Within ML-r2SCAN+rVV10, double-layer RhAsSe (remark: this method failed a lab check) is found to have a reversible work of separation per unit interface area of 0.46 J m⁻².
Within ML-r2SCAN with HSE06 band edges, a Tm atom occupying a Cd lattice site in CdZn3Se4 in P-43m, No. 215 (remark: further charges may be stable; 4f levels left out) is found to have a charge-state transition level (+1/0) referenced to the VBM of 2.1 eV.
A neutral Pd vacancy in BaPdNi2 in Cm (Pd-rich) was studied in ML-DFT (r2SCAN), where its E_f equals 1.2 eV.
Within ML-r2SCAN+rVV10 with HSE06 band edges, CrSBr(001)/CaCd2As2(0001) is found to have a valence band offset Ev(CrSBr) − Ev(CaCd2As2) of -1.6 eV.